{"formula": "(100) SrCa2GeS4 surface", "sg": "Pm", "case": "from the bulk band edges", "xc": "ML-hybrid DFT (HSE06)", "ionization energy [eV]": 4.67}
{"formula": "InAlSe3", "sg": "Pc", "case": "Ca_Al", "xc": "ML-r²SCAN+rVV10 with HSE06 band edges", "remark": "further charges may be stable", "transition level above valence band (0/-1) [eV]": 0.72}
{"formula": "As2Se3 (arsenic(III) selenide)", "sg": "P2_1/c", "case": "Sb_Se", "xc": "an ML model of the study of a defect (r²SCAN+rVV10, against HSE06's band edges)", "remark": "further charges may be stable", "defect's formation energy in mid-gap, under the growth that favours it [eV]": 1.20}
{"formula": "BaTe4O9", "sg": "C2/c", "case": "Sb_Te, optimal growth conditions for forming the defect", "xc": "ML-r²SCAN with HSE06 band edges", "remark": "further charges may be stable", "formation energy with Fermi level in mid gap [eV]": 0.63}
{"formula": "(110) ZrFe5Ge surface", "sg": "Pmn2_1", "xc": "ML-DFT (r2SCAN)", "work function [eV]": 4.04}
{"formula": "ML phosphorene/NbSe2 interface", "xc": "ML-r²SCAN+rVV10", "unrelaxed work of separation [J/m²]": 0.31}
{"formula": "Ge0.65625Si0.34375/Mg0.5625Cd0.4375Se, (001) orientation, at the in-plane lattice constant of ZnTe", "xc": "ML-HSE06 + SOC", "remark": "this method failed a lab check", "hole barrier from the first layer into the second [eV]": 1.78}
{"formula": "Ba2MgSc2", "sg": "P4/mbm", "case": "(211) surface", "xc": "ML-DFT (PBEsol)", "work function [eV]": 2.63}
{"formula": "Ga0.375In0.625Sb/Al0.1875In0.8125As, (001) orientation, at the in-plane lattice constant of GaSb", "xc": "ML-HSE06 + SOC", "remark": "this method failed a lab check", "electron barrier from the first layer into the second [eV]": -0.50}
{"formula": "NiAl(110) on MgAl2O4(001) (spinel structure)", "xc": "ML-r²SCAN+rVV10", "remark": "this method failed a lab check", "work of separation [J/m²]": 0.65}
{"formula": "Fd-3m MgAl2O4(111) covered by C2/m Ga2O3(100)", "xc": "ML-r²SCAN+rVV10", "remark": "this method failed a lab check", "work of separation [J/m²]": 1.78}
{"formula": "amorphous (ZrO2)0.816(Al2O3)0.117(BaO)0.067", "xc": "ML-r²SCAN with HSE06's shift", "remark": "a learned potential made the glass; this method failed a lab check", "predicted Tauc gap [eV]": 5.24}